Surrogate-model predictions

We ran ML-predicted HSE06 on the nearest-neighbour configuration of the Cr interstitial and Be at an interstitial site in β-Si3N4 (P63/m) and found that its binding energy at E_F = the valence band's top is -2.12 eV.